Estimates for ideal, clean interfaces

rutile CoF₂(110) with a hexagonal WC(101̄0) overlayer by surrogate r2SCAN+rVV10 (remark: this method failed a lab check: work of separation) -> work of separation 0.88 J/m²
tetragonal CuMnAs(100) with a cubic HoTe(100) overlayer by surrogate r2SCAN+rVV10 -> work of separation 1.37 J/m²
tetragonal Ta₂B(001) with a cubic LaPd₃(110) overlayer by surrogate r2SCAN+rVV10 -> work of separation 4.01 J/m²
cubic C(110) with an orthorhombic TiGe₂(111) overlayer by surrogate r2SCAN+rVV10 (remark: this method failed a lab check: work of separation) -> work of separation 3.04 J/m²
hexagonal SrAs(101̄0) with a 413 MAX phase AlTi₄N₃(0001) overlayer by surrogate r2SCAN+rVV10 (remark: this method failed a lab check: work of separation) -> work of separation 2.47 J/m²
P63/mmc BN(0001) on F-43m InP(111)B by surrogate r2SCAN+rVV10 -> work of separation 0.27 J/m²
orthorhombic BaCO₃(001) with a tetragonal Ta₂Ni(101) overlayer by surrogate r2SCAN+rVV10 (remark: this method failed a lab check: work of separation) -> work of separation 1 J/m²
rhombohedral Sr₂NI(0001) with an orthorhombic Zr₃AlN(001) overlayer by surrogate r2SCAN+rVV10 (remark: this method failed a lab check: work of separation) -> work of separation 0.48 J/m²
cubic LuRh₂(100) with an orthorhombic IrSi(011) overlayer by surrogate r2SCAN+rVV10 -> work of separation 3.68 J/m²
C40 NbGe₂(101̄1) with a TiSi₂(010) [Fddd] overlayer by surrogate r2SCAN+rVV10 -> work of separation 2.61 J/m²
tetragonal Pd₄S(001) with a tetragonal WSi₂(001) overlayer by surrogate r2SCAN+rVV10 -> work of separation 4.6 J/m²
Im-3m Na(110) on Fd-3m Lu2Sn2O7(110) by surrogate r2SCAN+rVV10 (remark: this method failed a lab check: work of separation) -> work of separation 1.79 J/m²
W(110)/orthorhombic perovskite-type LaScO₃(010) by surrogate r2SCAN+rVV10 (remark: this method failed a lab check: a work of adhesion's change between two substrates) -> work of separation 1.67 J/m²
α-Ta(111) with a hexagonal Mg(0001) overlayer by surrogate r2SCAN+rVV10 -> work of separation 2.55 J/m²
cubic LuPd(100) with a tetragonal Ti₄O₅(101) overlayer by surrogate r2SCAN+rVV10 -> work of separation 2.83 J/m²
Ni(001)/molybdenum disilicide-type WSi₂(001) by surrogate r2SCAN+rVV10 (remark: this method has passed no lab check, and failed one on pairs that react) -> work of separation 4.93 J/m²
cubic TiC(100) with a tetragonal Zr₂Si(101) overlayer by surrogate r2SCAN+rVV10 -> work of separation 2.49 J/m²
wurtz-stannite Cu₂MgSiS₄(010) with a cubic BP(110) overlayer by surrogate r2SCAN+rVV10 -> work of separation 0.62 J/m²
Pnma IrGe(011) on I4/mmm Gd2BiO2(001) by surrogate r2SCAN+rVV10 -> work of separation 2.71 J/m²
P63/mmc YCuO2(11-20) on Cmcm BaPdS2(110) by surrogate r2SCAN+rVV10 -> work of separation 1.25 J/m²
Au(001)/rock salt-type NaF(110) by surrogate r2SCAN+rVV10 (remark: this method failed a lab check: a work of adhesion's change between two substrates) -> work of separation 0.5 J/m²
α-Mg₃Sb₂(101̄1) with a trigonal BaMg₂P₂(101̄1) overlayer by surrogate r2SCAN+rVV10 -> work of separation 1.13 J/m²
Fm-3m KBr(100) on R-3m AgScO2(01-12) by surrogate r2SCAN+rVV10 -> work of separation 0.44 J/m²
Al(111) on SnO2-ended BaSnO3(001) (cubic perovskite structure) by surrogate r2SCAN+rVV10 (remark: this method failed a lab check: a work of adhesion's change between two substrates) -> work of separation 2.06 J/m²